Estimates, from a fitted model

For each compound: ML-estimated Young's modulus [GPa]; ML-estimated average volume per atom [Å³ per atom]; ML-estimated melting point T_m [K]; ML-estimated volume modulus [gigapascals]; ML-estimated total thermal conductivity [W/(m K)]
K3O14Ta5: 180, 14.20, 1900, 130, 2.70
CGaNTi3: 310, 12.12, 2300, 200, 18.7
Ta0.5292Zr0.0108Fe0.37Al0.09: 250, 14.99, 1900, 210, 10.1
Sc1.2Yb0.8Si2O7: 200, 11.95, 2200, 160, 5.1
Ti2AlP2S3: 120, 17.06, 1400, 90, 3.00
Ca2Fe2V: 57, 22.3, 1100, 46, 9.2
Ba3Se7Zr2: 65, 29.5, 1700, 56, 0.69
BaGa2O7Sm2: 180, 13.41, 1900, 140, 2.61
C5HfNbTaTiW: 490, 11.10, 3100, 290, 16.6
Cmcm CeIn2Cu: 80, 22.9, 1300, 68, 13.4
Ag2S0.95O0.05: 32, 18.82, 1000, 64, 0.350
Au5La: 74, 20.3, 1500, 110, 27.1
cubic HSb (Pm-3m): 25, 19.08, 410, 19, 17.8
Ge6Pd12Pr: 120, 15.82, 1400, 150, 10.0
C5FeHfTaTiZr: 400, 11.14, 2700, 250, 13.0
N2Nd4O13P4: 130, 12.75, 1700, 110, 2.11
Nb0.51Mn2.49: 200, 13.32, 1600, 140, 9.8
Al2O2Y: 160, 14.42, 1800, 110, 22.5
KLaMgTe3: 31, 35.9, 1300, 21, 0.99
hexagonal Hf0.87Zr0.13B2 (P6/mmm): 542, 9.96, 3500, 250, 106
R-3c Cr2(CO2)3: 90, 12.13, 1100, 54, 5.7
CoGd3Hg: 64, 25.5, 1100, 54, 2.74
cubic Cu3MgO12Ti4 (Im-3): 260, 9.82, 1800, 210, 3.35
AuNaO2: 80, 13.10, 1100, 67, 5.1
Li9N0.3S3.7: 77, 14.47, 1300, 41, 3.91
C2IY: 54, 21.0, 1500, 45, 11.6
cubic B3S7V (Fm-3m): 33, 20.7, 890, 20, 3.67
TiB0.0258C0.8342N0.1: 450, 10.50, 3000, 240, 32.2
Tm3NbO7: 200, 12.84, 2300, 140, 1.04
Nb2VPb: 140, 17.64, 1600, 150, 4.35
Sc0.7Ta0.3Co2: 190, 13.44, 1600, 170, 15.5
Zr0.2Y0.8C: 200, 15.43, 2500, 140, 8.4